Machine-learning estimates, not calculations

Within ML-estimated HSE06, an Y dopant on a Ga site paired with interstitial As (Y_Ga–As_i) in zinc-blende GaAs is found to have a pair binding energy for neutral defects (positive means attraction) of 0.29 eV.